rhombohedral Ag6Zn7 in R-3m, rhombohedral, (Ag_Zn + Zn_Ag) defect complex, charge: 0 | ML-r²SCAN | defect formation energy E_form of a closely spaced antisite pair 0.05 eV
tetragonal LiPt2Al in I4/mmm, tetragonal, (001) surface plane | ML-RPBE | C adsorption energy (RPBE) 3.13 eV
Cu alloyed with Hg (T = 500 K) | ML-r²SCAN | ΔG_seg (bulk → GB) -0.54 eV
non-crystalline Sn0.5Ga0.5O1.75 | ML-r2SCAN+rVV10 (remark: a learned potential made the glass) | ΔE_form -1.85 eV per atom
tetragonal NbPt4 in I4/m, tetragonal | ML-r²SCAN | shear modulus 98 GPa
tetragonal CoPt2Be in P4/mmm, tetragonal | ML-r²SCAN | ωp 6.18 eV
monolayer ZrS3 on Sb(01-12) | ML-r2SCAN+rVV10 | unrelaxed interfacial cleavage energy 0.34 J/m²
rhombohedral Sr2MnPdO6 in R-3, rhombohedral | ML-r2SCAN+U (remark: without LO-TO splitting) | highest Γ-point phonon frequency 647 cm⁻¹
Pt(100)/trigonal SiO2(10-10) | ML-r2SCAN+rVV10 (remark: this method failed a lab check) | W_sep 2.42 J/m²
cubic BaCa3TiAs4 in P-43n, cubic, temperature: 300 | ML-r2SCAN+rVV10 | directionally averaged lattice thermal conductivity κl at room temperature for a monoisotopic composition (Peierls–Boltzmann equation, r2SCAN) 2.00 W/(m·K)
Ba4Ru2O9 in P321 | ML-r²SCAN | CBM effective mass 13.7 m_0
BaCu2O2(001)/TaSe3(10-2) | ML-r2SCAN+rVV10 (remark: this method failed a lab check) | W_sep 0.69 J/m²
GaAs0.3125Sb0.6875/In0.375Al0.3125Ga0.3125As0.875Sb0.125 on InP(110) | ML-HSE06+SOC (remark: this method failed a lab check) | band offset VBM(first layer) − VBM(second layer) 0.60 eV
In/c-BN(001) interface | ML-r²SCAN | γ_int 4.70 J/m²
CaAg(001)/CaIn2P2(10-10) interface | ML-r2SCAN+rVV10 with HSE06 band edges (remark: this method failed a lab check) | Schottky barrier Φn 1.18 eV
amorphous Ge2Ga2O7 on GaN | ML-r2SCAN with hybrid band edges (remark: a learned potential made the glass; this method failed a lab check) | conduction-band offset ΔEc (insulator relative to the semiconductor) 0.75 eV
monoclinic NaScNd2O5 in P2_1/c, monoclinic | ML-r²SCAN | bulk modulus B0 126 GPa
W4CuGe in I422 | ML-r²SCAN | ρ(300 K) 36.0 μΩ-cm
Mn2TaSe4 in C2/m | ML-PBEsol | ρ(300 K) 137 μΩ-cm
non-crystalline Ge27S17Sb29Se27 | ML-r2SCAN+rVV10 (remark: a learned potential made the glass) | ΔE_form -0.09 eV per atom
β-In0.25Ga1.75O3/β-AlIn0.25Ga0.75O3 interface on a (−201) β-Ga2O3 substrate | an ML model of a dielectric-dependent hybrid+SOC (remark: this method failed a lab check) | band offset VBM(first layer) − VBM(second layer) 0.20 eV
Bi(0001) on MgAl2O4(001) (spinel structure) | ML-r2SCAN+rVV10 (remark: this method failed a lab check) | W_sep 0.31 J/m²
Si12Pb in I4/mmm, (110) surface | ML-r²SCAN | r²SCAN adsorption energy of O -1.53 eV
TiZn2 on BP(001) | ML-r²SCAN | γ_int 1.01 J/m²
film of NaYS2(10-14) on Lu2O3(100), lattice match 2 | ML-r2SCAN+rVV10 with HSE06 band edges | band offset VBM(film) − VBM(substrate) 1.29 eV
non-crystalline As13Se78Si9 | ML-r2SCAN with HSE06's shift (remark: a learned potential made the glass; this method failed a lab check) | predicted Tauc band gap 1.62 eV
Zn(0001)/C49-structured HfSi2(111) stack | ML-r2SCAN+rVV10 (remark: this method failed a lab check) | W_sep 1.43 J/m²
ThSe(100)/hexagonal CdSe(10-10) interface | ML-r2SCAN+rVV10 with HSE06 band edges (remark: this method failed a lab check) | Schottky barrier Φn -0.28 eV
MgTi2O5 in C2 | ML-r²SCAN | average linear thermal expansion coefficient at room temperature 7.2 ppm/K
amorphous Si71Ta23Y6 oxide | an ML model of a learned potential | density 3.48 g cm⁻³
monoclinic NaGeSbO5 in C2/c, monoclinic, (100) surface plane | ML-r2SCAN+rVV10 | IP 6.96 eV
Cd3SbI2Cl in Pm | ML-HSE06 | predicted E_gap 1.43 eV